Machine-learning estimates, not calculations

Crystal, Functional, Work of separation per unit area [J/m²]
NaBr(100) [Fm-3m]/MgSb2O6(001) [P4_2/mnm], ML-predicted r2SCAN+rVV10, 0.54
LaS(100) [Fm-3m]/NdB6(111) [Pm-3m], ML-predicted r2SCAN+rVV10, 1.17